Compound  Space group  Theory  L* value
Ag<sub>5</sub>PtCa<sub>6</sub>  Cmmm  ML-r²SCAN  85
Ru<sub>6</sub>Sc<sub>2</sub>BC  P-3m1  ML-r²SCAN  78
SnIn<sub>2</sub>Zr  Cmcm  ML-r²SCAN  83
Cu<sub>18</sub>Na<sub>3</sub>B<sub>19</sub>C<sub>7</sub>  Fm-3m  ML-r²SCAN  71